# Properties predicted by machine learning (not first-principles results)

compound	space group	functional	reflectivity for light of wavelength 450 nm [%]
As5Se5Te2	C2/m	ML-r2SCAN+rVV10	60.2
Co2 Si16 Ta3 Ti7	No. 12	ML-r²SCAN	47.7
SrMgAlZnIr2	Cmcm	ML-r²SCAN	52.5
Mg4 Pd1 Pt1	No. 216	ML-r²SCAN	58.3
Cu2 Ga3 Zr2	No. 63	ML-r²SCAN	47.1
ordered CoS1.5Se0.5	No. 115	ML-r2SCAN+rVV10	44.7
Pt1 Si1 Y1	No. 62	ML-r²SCAN	39.0
TaNiIrGa	I-4m2	ML-r²SCAN	51.5
Al1 Ni2 Y1	No. 166	ML-r²SCAN	52.6
Ag8 In3 La1	No. 156	ML-r²SCAN	68.8
In1 P2 Pd1	No. 216	ML-r²SCAN	41.6
Cu3Ga3Al	P-3m1	ML-r²SCAN	70.3
BaLaIn2PtAu	P312	ML-r2SCAN+rVV10	41.6
C6 V1 Zr5	No. 12	ML-r²SCAN	42.7
Al1 Cr3	No. 59	ML-r²SCAN	50.5
Ag1 Ge1 Mg6	No. 139	ML-r²SCAN	79.4
Ca3Se2	R-3m	ML-r2SCAN+rVV10	12.1
Al3 Pt4 Ti1	No. 51	ML-r²SCAN	50.2
Au24 In9 Pd28 Sb1	No. 139	ML-r²SCAN	52.0
Rh4SnBi	Pmn21	ML-r²SCAN	56.9
Ga1 Sc1 Sn1	No. 216	ML-r²SCAN	53.4
Ag2 Au1 Hf8 Pd45 Ti4	No. 160	ML-r²SCAN	59.5
B2 Rh5 Sc2 Zr1	No. 127	ML-r²SCAN	43.4
Ba4AgHgRh	Cmcm	ML-r²SCAN	40.8